Machine-learning estimates, not calculations

When a complex of an extra Co atom between lattice sites and a single H interstitial at nearest-neighbour separation in polar orthorhombic HfO2 (Pca21) is calculated with ML-predicted HSE06 (remark: shallow levels aren't counted), the +4/+3 thermodynamic level below the CBM is 4.63 eV.